At the ML-r²SCAN+rVV10 level, tetragonal NbAs(101) on tetragonal ZrAl3(001) shows a minimum distance across the interface d_min of 2.50 angstrom.
According to ML-r²SCAN+rVV10, cubic Cu(110) on cubic Li2O(111) has a minimum distance across the interface d_min of 2.12 angstrom.